Surrogate-model predictions

Task: estimate the ML-predicted HSE06 result for the 1NN complex of substitutional Ge on the Hf site with the C_Hf substitutional defect in HfZrO4 in Pc (an ordered alloy) (remark: shallow levels aren't counted).
Answer: charge transition level (+3/+2) below the conduction band minimum 5.07 eV

Task: estimate the estimated HSE06 result for N interstitial, q = -2 in SiC in P63mc (4H).
Answer: diffusion barrier 2.35 eV

Q: What does ML-HSE06 give for a nearest-neighbor pair of a Re_In substitution and Br replacing an As atom in CuAu-type InGaAs2 (an ordered alloy)?
A: The binding energy (positive if they attract) (Br_As(+2) + Re_In(0) + 2 e⁻ → Br_As–Re_In(0)) is 0.39 eV.

Task: estimate the ML-predicted r2SCAN result for Br_int in charge state +3 in SnO2 (rutile).
Answer: migration barrier 1.14 eV

Q: What does ML-HSE06 give for Al on the B site paired with Ge substituting for B in BN in F-43m?
A: The complex binding energy with E_F at the valence band's top is -0.23 eV.

Task: estimate the surrogate HSE06 result for a complex of substitutional B on the Al sublattice and Be replacing an Al atom in α-Al2O3.
Answer: pair binding energy for a Fermi level at the conduction band's bottom -0.49 eV

Q: What does surrogate HSE06 give for the 1NN complex of the V_O defect with Ge on the Zn sublattice in InGaZnO4 in P2/m (an ordered alloy) (remark: shallow levels aren't counted)?
A: The location of ε(+4/+2) above the valence band edge is 1.69 eV.

Task: estimate the ML-HSE06 result for a complex of F at a site normally held by O and a single Re atom replacing Si at nearest-neighbour separation in alpha-quartz SiO2 (remark: shallow levels aren't counted).
Answer: position of the +2/+1 level above the VBM 2.83 eV